# Values estimated by a neural network

ML-r²SCAN predicts that the (100) surface plane of FePdO4 [P-1] (from the bulk band edges) has an ionization potential (IP) of 7.04 eV.

ML-r2SCAN+rVV10 predicts that Pt3Sn(111) on TiN(110) (rock salt structure) (remark: this method failed a lab check) has an ideal work of separation of 3.07 J/m2.

ML-r²SCAN predicts that TiCu2Al on AlGaAs2(001) has an interfacial energy of 0.95 J/m2.

ML-r2SCAN+rVV10 predicts that the (01-12) surface plane of CdGe4Te4Se [P3m1] has an ionization potential (IP) of 4.94 eV.

ML-r²SCAN gives BaSr2Sc2Ti2PbO11 [R3m] (remark: without LO-TO splitting) an ω_max(Γ) of 789 1/cm.

ML-r2SCAN with HSE06 band edges gives a Si dopant on a S site in AgBiSCl2 [Cmcm] (optimal growth conditions for forming the defect) (remark: further charges may be stable) a formation energy (E_F = E_g/2) of 3.54 eV.

ML-r2SCAN with HSE06 band edges predicts that H in an interstitial position in Li11TiAs5 [Cm] (optimal growth conditions for forming the defect) (remark: further charges may be stable) has a formation energy (E_F = E_g/2) of 1.14 eV.

ML-r²SCAN predicts that Y2As3S [P21/m] has a predicted VBM–CBM gap of 0.00 eV.

ML-HSE gives the (11-20) surface of Na4TlIn3O8 [R-3m] (from the bulk band edges) an ionization potential (IP) of 5.96 eV.

ML-r²SCAN gives Ag4Cd4Ga3InTe6Se6 [P2] a shear modulus G of 15.6 GPa.

ML-r2SCAN+rVV10 predicts that a film of orthorhombic BaTiO3 (100) on monoclinic Ta2O5 (110) (remark: this method failed a lab check) has an ideal work of separation of 1.71 J/m2.

ML-r2SCAN+rVV10 gives lithium bicarbonate [P-1] an effective mass of holes of 8.4 m_0.

ML-r2SCANh gives In5Sb3Te3 [Pmm2] (remark: without LO-TO splitting) an ω_max(Γ) of 189 1/cm.

ML-vdW-DF-cx gives Sr12La2Hf2GeSe20 [C2/c] a predicted VBM–CBM gap of 1.67 eV.

ML-r2SCAN, from the Fermi surface predicts that Mn6IrPt5 [Immm] has a directionally averaged Drude plasma energy of 3.26 eV.

ML-r²SCAN gives a film of TiFe2 on InAlAs2 (001) an interfacial energy of 1.55 J/m2.

ML-HSE gives an O monovacancy in CaSb2Ta2O9 [Cmc21] (remark: further charges may be stable) a (+/0) CTL above the VBM of 3.53 eV.

ML-r2SCAN+rVV10, quasi-harmonic to first order gives DyInTe3 [R3m] a mean linear thermal expansion coefficient at 300 K from r2SCAN of 9.1 10⁻⁶/K.

ML-r2SCAN with HSE06 band edges predicts that a film of ScB12 on AlSb (001) (remark: this method failed a lab check) has a barrier height Φ_Bn of 0.84 eV.

ML-r2SCAN+rVV10 gives Y3Lu2Mg5Bi5Se20 [P1] a shear modulus G of 26.3 GPa.

ML-r²SCAN gives a film of ZrC on GaN (000-1) an interfacial energy of -0.24 J/m2.

ML-r²SCAN predicts that GeSe4 [P21/c] has an electronic dielectric permittivity ε_el (r2SCAN meta-GGA) of 7.44.

ML-r²SCAN predicts that La2BN2 [Immm] has a formation energy of -1.33 eV/atom.

ML-r²SCAN predicts that the Na–Ti antisite pair in Na2TiSe3 [C2/m] (charge: 0) has a total energy change on exchanging the positions of two nearby atoms of 1.10 eV.